Machine-learning estimates, not calculations

Within ML-predicted HSE06, a Zn atom occupying a Hf site beside I at an O site in HfZrO4 (Pc) (an ordered alloy) is found to have a complex binding energy, I_O(+3) + Zn_Hf(0) → I_O–Zn_Hf(+3) of 3.13 eV.

Within surrogate HSE06, N on S's site next to P on Zn's site in cubic ZnS is found to have a complex binding energy for total charge -2 of -0.02 eV.

Within ML-HSE06, Mn on Ti's site next to interstitial H in rutile TiO2 is found to have an energy gain upon Mn_Ti(+2) + H_i(+1) → Mn_Ti–H_i(+3) of -0.03 eV.

One Ca atom in place of a host Zr atom with Cu at a site normally held by Si as its nearest neighbour in zircon, ZrSiO4 was studied in surrogate HSE06, where its complex binding energy, Ca_Zr(-2) + Cu_Si(-1) → Ca_Zr–Cu_Si(-3) equals -0.2 eV.

Cu on the Hf sublattice next to the Ti_Hf substitutional defect in monoclinic HfO2 (P21/c) was studied in ML-predicted HSE06, where its complex binding energy, Cu_Hf(-1) + Ti_Hf(0) → Cu_Hf–Ti_Hf(-1) equals 0.38 eV.

Within ML-HSE06, the C-on-N substitution paired with Y at a site normally held by Ga at nearest-neighbour distance in alpha-GaN is found to have a neutral complex dissociation energy of 0.18 eV.

Within ML-estimated HSE06, a nearest-neighbor pair of a Cu atom at an interstitial site and Ge substituting for Si in 4H-SiC is found to have a neutral complex dissociation energy of 0.05 eV.

An extra F atom between lattice sites immediately neighbouring the Cr interstitial in silicon was studied in surrogate HSE06, where its energy lowering upon pairing, Cr_i(+1) + F_i(+1) → Cr_i–F_i(+2) equals -0.07 eV.

A Cu_i interstitial next to a Ga interstitial in monoclinic Ga2O3 was studied in estimated HSE06, where its stabilization energy of the pair in Cu_i(+1) + Ga_i(+3) → Cu_i–Ga_i(+4) equals -0.7 eV.

Sr on In's site next to interstitial H in bixbyite In2O3 was studied in ML-HSE06, where its binding energy (positive if they attract) (Sr_In(-1) + H_i(+1) → Sr_In–H_i(0)) equals 0.69 eV.

The Be_i-Cu_i complex in alpha-Al2O3 (R-3c) was studied in surrogate HSE06, where its complex binding energy, Be_i(0) + Cu_i(-1) → Be_i–Cu_i(-1) equals 1.05 eV.

Substitutional gallium on the aluminum sublattice paired with an extra, interstitial hydrogen atom in wurtzite AlN was studied in surrogate HSE06, where its binding energy (positive if they attract) (between neutral defects) equals -0.02 eV.

Pt on C's site next to Se on C's site in diamond was studied in surrogate HSE06, where its binding energy of the pair in charge state +1 equals 3.1 eV.

Within ML-predicted hybrid DFT (HSE06), interstitial Cr next to interstitial vanadium (V, which isn't a vacancy) in BN (F-43m) is found to have a binding energy (positive if they attract) (Cr_i(+1) + vanadium_i(+1) → Cr_i–vanadium_i(+2)) of 0.79 eV.

Within estimated HSE06, a single Cu interstitial as a nearest neighbour of the B-on-Si substitution in α-quartz SiO2 is found to have a pair binding energy (B_Si(-1) + Cu_i(-1) → B_Si–Cu_i(-2)) of -0.35 eV.

Sb on La's site next to a vacancy of O in hexagonal La2O3 was studied in ML-estimated HSE06, where its energy released by the reaction Sb_La(0) + v_O(+2) → Sb_La–v_O(+2) equals 0.6 eV.